Estimates for ideal, clean interfaces

Within estimated r2SCAN+rVV10, bcc tungsten(110) with a nickel(111) overlayer is found to have a work of separation of 5.3 J/m^2.
tantalum nitride (10-10) (P-6m2) with an indium(110) overlayer was studied in estimated r2SCAN+rVV10, where its work of separation equals 1.1 J/m^2.
Ba2ZrO4(001) with a tetragonal germanium dioxide (110) overlayer was studied in estimated r2SCAN+rVV10, where its work of separation equals 0.9 J/m^2.
Within estimated r2SCAN+rVV10, calcium(100) with a NbAu2(11-20) overlayer is found to have a work of separation of 2.5 J/m^2.
Within estimated r2SCAN+rVV10, aluminum antimonide (111)B with a RbSmSe2(0001) overlayer is found to have a work of separation of 0.4 J/m^2.
Within estimated r2SCAN+rVV10, Fd-3m LaRu2(110) on Fd-3m HfMo2(110) is found to have a work of separation of 5.5 J/m^2.
Within estimated r2SCAN+rVV10, Ta4AlC3(0001) with a titanium digermanide (111) overlayer is found to have a work of separation of 3.7 J/m^2.
strontium tungstate (101) with a lanthanum oxysulfide (0001) overlayer was studied in estimated r2SCAN+rVV10, where its work of separation equals 0.7 J/m^2.
Pnnm CrB4(001) on Pnma TlAgTe(100) was studied in estimated r2SCAN+rVV10 (remark: this method failed a lab check: work of separation), where its work of separation equals 1.3 J/m^2.
SrNbO3(100) with a tantalum carbide (100) overlayer was studied in estimated r2SCAN+rVV10, where its work of separation equals 2.3 J/m^2.
Within estimated r2SCAN+rVV10, dimolybdenum boride (001) with a lutetium(0001) overlayer is found to have a work of separation of 3.8 J/m^2.
silica(100) (I-42d) with a rubidium hexachlorostannate (100) overlayer was studied in estimated r2SCAN+rVV10, where its work of separation equals 1.1 J/m^2.
RbTmS2(0001) with a lanthanum bromide (10-10) overlayer was studied in estimated r2SCAN+rVV10, where its work of separation equals 0.2 J/m^2.
Ti2GaN(0001) with a TiGa3(001) overlayer was studied in estimated r2SCAN+rVV10, where its work of separation equals 4.5 J/m^2.
Within estimated r2SCAN+rVV10, Ti9Se2(100) with an actinium(111) overlayer is found to have a work of separation of 2.4 J/m^2.
Within estimated r2SCAN+rVV10, Sr3Ti2O7(001) with a PaAs(100) overlayer (remark: this method failed a lab check: work of separation) is found to have a work of separation of 2.1 J/m^2.
Within estimated r2SCAN+rVV10, Na2PtO2(010) with a PrPt2(110) overlayer (remark: this method failed a lab check: work of separation) is found to have a work of separation of 1.5 J/m^2.
Within estimated r2SCAN+rVV10, F-43m AlP(100) on Fd-3m C(100) is found to have a work of separation of 4.1 J/m^2.
lutetium(0001) with a Pd13Te3(100) overlayer was studied in estimated r2SCAN+rVV10, where its work of separation equals 4.3 J/m^2.
calcium fluoride (110) with a platinum(100) overlayer was studied in estimated r2SCAN+rVV10 (remark: this method failed a lab check: work of separation), where its work of separation equals 0.6 J/m^2.
nickel monoboride (010) with a B13C2(01-15) overlayer was studied in estimated r2SCAN+rVV10, where its work of separation equals 2.8 J/m^2.
potassium fluoride (100) with an aluminum arsenide (100) overlayer was studied in estimated r2SCAN+rVV10, where its work of separation equals 0.6 J/m^2.
Within estimated r2SCAN+rVV10, hexagonal lanthanum(0001) with a Zr3AlN(010) overlayer is found to have a work of separation of 2.4 J/m^2.
aluminum(100) with a tantalum diarsenide (10-1) overlayer was studied in estimated r2SCAN+rVV10, where its work of separation equals 1.5 J/m^2.